Estimates, from a fitted model

Columns: ML-estimated forbidden gap [eV]; ML-estimated thermal conductivity [W/(m K)]; ML-estimated average atomic volume [Å³ per atom]; ML-estimated high-frequency dielectric constant; ML-estimated static permittivity
Sr2Bi2S3O2: 1.75 1.1 22.8 8.2 41.8
Ba2CuO2Cl2 [I4/mmm]: 2.07 2.6 20.0 4.38 9.4
ZnLi2H4: 4.29 2.8 9.50 3.61 10.0
PdSe1.98S0.02: 0.57 12 21.2 14.6 18.2
RbGeF3: 5.16 1.2 19.55 2.31 7.4
RuAlO3: 0.98 9 9.44 7.0 12.7
AlGaHg3Se6: 1.39 0.64 26.0 8.0 15.9
Cu1.8Mg0.2AlO4: 1.79 5.2 9.87 6.0 12.3
Na2BeSe2: 3.55 2.0 21.8 4.04 8.7
Mg3V2Cd3Pb8Se19: 1.02 0.40 26.0 9.7 36.6
SiGa3Br9O29: 5.04 1.7 14.83 3.35 7.3
Cd2Ag10Sb4S13: 1.85 0.23 22.2 7.7 19.0
MoLaBrO2: 1.63 2.2 17.90 5.3 15.9
Co6K2Se6 [P6_3/m]: 0.69 1.4 20.5 8.8 12.6
Na2ZnSnS4: 2.59 1.9 24.4 4.19 8.3
NaTeI: 1.69 0.61 35.8 5.7 10.9
Mo0.11W0.89S2: 2.09 90 17.74 11.3 11.4
SrFe4NiO8: 1.79 4.1 11.73 4.86 14.3
Os2Zn2O7: 0.17 5.8 10.94 11.0 22.3
AgBi2I5.6Cl1.4: 1.76 0.25 37.3 6.8 15.0
Ba0.999Sr0.001ICl: 5.92 0.8 34.8 3.57 8.6
C17H23SO4 [P1]: 3.88 2.8 9.17 2.80 3.89
Li2SrSiS4: 4.34 2.3 20.3 4.43 10.0
Mo0.95S0.05OCl2 [C2/m]: 1.66 3.1 20.4 5.00 6.7